Cu1 Ir1 La4 (F-43m, #216) / ML-DFT (r2SCAN) / stiffness matrix element C$_{44}$: 11.8 GPa
Li8Ti9C79 (Cmmm) / ML-DFT (r2SCAN) / atomization energy per atom: 6.85 eV per atom
Hf13 O24 (Fmm2, #42) / ML-DFT (r2SCAN) / atomization energy per atom: 7.69 eV per atom
Cs3 S3 Y1 (C2/c, #15) / ML-r²SCAN+rVV10 shifted to the HSE06 gap / n(589 nm): 1.97